Surrogate-model predictions

Compound & Method & Work of separation W$_{sep}$ [J/m2] \\
\hline
LaSF(001) (P4/nmm)/AlInAs$_2$(001) (P$\bar{4}$m2) [zincblende (100)] stack & ML-predicted r²SCAN+rVV10 & 0.97 \\